Machine-learning estimates, not calculations

Formula & Symmetry & Case & Method & Remark & Result \\
\hline
wurtzite AlN & - & Br_N-Sc_Al pair & estimated HSE06 & - & complex binding energy with E_F at the valence band's top 0.19 eV \\
monoclinic ZrO2 & P21/c & As on Zr's site next to Na on Zr's site & surrogate HSE06 & - & binding energy (Fermi level at the conduction band's bottom) -1.19 eV \\
monoclinic HfO2 & - & indium at a hafnium site paired with a beryllium atom at an interstitial site & ML-predicted HSE06 & - & Fermi-level-dependent binding energy at the conduction band's bottom 0.07 eV \\
bulk 2H-MoS2 & - & substitutional Al on the Mo sublattice paired with a Cl_S substitution & ML-estimated HSE06 & - & binding energy for E_F pinned at the valence band's top 1.02 eV \\
rutile SnO2 & P42/mnm & Be on Sn's site next to Ti on Sn's site & ML-predicted HSE06 & shallow levels aren't counted & transition level above valence band (+1/0) 0.56 eV \\
wurtzite GaN & - & Y substituting for Ga in the first coordination shell of substitutional Zn on the Ga site & ML-predicted HSE06 & - & binding energy (positive if they attract) (Y_Ga(0) + Zn_Ga(0) → Y_Ga–Zn_Ga(0)) 0.12 eV \\
InP & - & Al interstitial in the +3 charge state, zinc-blende & ML-estimated r2SCAN & - & energy barrier for diffusion (excluding formation) 1.43 eV \\
diamond & - & complex of one Sn atom in place of a host C atom and Bi occupying one C site at nearest-neighbour separation & ML-estimated HSE06 & - & binding energy evaluated at mid-gap -1.93 eV \\
A-La2O3 & - & complex of an extra, interstitial carbon atom and a nickel interstitial & surrogate HSE06 & - & Fermi-level-dependent binding energy at mid-gap 0.28 eV \\
SiC & - & +2 state of the interstitial Hf atom, 4H & ML-r2SCAN & - & migration enthalpy 2.22 eV \\
2H-WSe2 & P63/mmc & nearest-neighbour configuration of a single O interstitial and an extra Li atom between lattice sites & ML-estimated HSE06 & shallow levels aren't counted & +1/-1 thermodynamic level below the CBM 0.61 eV \\
zircon (ZrSiO4) & - & Ta_Si-Te_O pair & ML-predicted HSE06 & shallow levels aren't counted & ε(-1/-2) measured down from the conduction band edge 0.17 eV \\
germanium & - & F on Ge's site next to Te on Ge's site & surrogate HSE06 & - & binding energy (positive if they attract) (F_Ge(-1) + Te_Ge(+2) → F_Ge–Te_Ge(+1)) 1.94 eV \\
ZnS & F-43m & Be_Zn–V_Zn pair [-2], zinc-blende & ML-predicted HSE06 & - & hopping barrier for long-range diffusion 1.58 eV \\
Al2O3 & - & Ta interstitial [+5], θ-phase & ML-HSE06 & - & hopping barrier for long-range diffusion 2.32 eV \\
hexagonal BN & - & nearest-neighbour pair of the Re_B substitutional defect and one Lu atom in place of a host B atom & ML-estimated HSE06 & - & binding energy evaluated at mid-gap 0.85 eV \\
wurtzite ZnO & P63mc & Ca_Zn-Cu_Zn pair & surrogate HSE06 & - & charge-conserving binding energy for Ca_Zn(0) + Cu_Zn(0) → Ca_Zn–Cu_Zn(0) 0.08 eV \\
α-quartz SiO2 & - & substitutional hafnium on the silicon sublattice paired with a tellurium atom occupying an oxygen site & ML-HSE06 & - & binding energy for all-neutral constituents 0.44 eV \\
diamond cubic Si & Fd-3m & Fe on Si's site next to Ga on Si's site & ML-estimated HSE06 & - & energy lowering upon pairing, Fe_Si(+1) + Ga_Si(-1) + h⁺ → Fe_Si–Ga_Si(+1) 0.82 eV \\
Hf0.5Zr0.5O2 in hafnia's polar orthorhombic form, with Hf and Zr in alternate (001) planes & - & single W atom replacing Hf paired with a single Al atom replacing Zr at nearest-neighbour distance & ML-estimated HSE06 & - & Fermi-level-dependent binding energy at the host's own trapped hole's level 0.17 eV \\
cubic Y2O3 & Ia-3 & vacancy of O next to interstitial K & surrogate HSE06 & shallow levels aren't counted & energy of the +1/0 transition above the valence band top 4.89 eV \\
zinc-blende ZnTe & - & C on Zn's site next to interstitial F & ML-predicted HSE06 & - & charge-neutral pair binding energy 1.19 eV \\
InGaZnO4 & P2/m & single Zn vacancy and one Y atom in place of a host Zn atom on neighbouring sites, an ordered alloy & ML-predicted HSE06 & - & defect-pair binding energy for Y_Zn(+1) + v_Zn(-2) → Y_Zn–v_Zn(-1) 1.07 eV \\
YF3 & Pnma & Br atom at an interstitial site [-1], orthorhombic & estimated r2SCAN & - & kinetic barrier to long-range diffusion 0.85 eV \\
Sc2O3 & - & Nb_Sc bound to a nearest-neighbour Sc vacancy [-1], bixbyite & ML-r2SCAN & - & activation energy for migration 3.35 eV \\
β-Ga2O3 & - & nearest-neighbour pair of one Br atom in place of a host O atom and Mo on the Ga sublattice & ML-estimated HSE06 & shallow levels aren't counted & distance of the +4/+3 level below the conduction band 3.16 eV \\
CaF2 & - & Zr substituting Ca and migrating via a Ca vacancy in charge state 0, fluorite-type & ML-r2SCAN & - & diffusion barrier 2.7 eV \\
HfSiO4 & I41/amd & Co interstitial next to an interstitial C atom & ML-predicted HSE06 & shallow levels aren't counted & transition level below conduction band (+3/+2) 4.92 eV \\
cuprite Cu2O & - & W on Cu's site next to Zn on Cu's site & surrogate HSE06 & - & binding energy when E_F lies at mid-gap -0.24 eV \\
β-Si3N4 & - & Ca_Si-Sr_Si pair & ML-HSE06 & - & pair binding energy (Ca_Si(0) + Sr_Si(0) → Ca_Si–Sr_Si(0)) 2.11 eV \\
LiTaO3 & - & diffusing Mn interstitials [+3], rhombohedral & ML-estimated HSE06 & - & activation energy for migration 1.86 eV \\
zinc-blende GaAs & F-43m & Cu_Ga-O_i complex & ML-HSE06 & - & association energy for Cu_Ga(0) + O_i(0) → Cu_Ga–O_i(0) 0.25 eV \\